These calculated values have been blurred a little, so none is exact

monoclinic HfO2, 1NN complex of substitutional Ta on the Hf site with Sr substituting for Hf; approximate HSE06; stabilization energy of the pair in Sr_Hf(-2) + Ta_Hf(0) → Sr_Hf–Ta_Hf(-2) 0.29 eV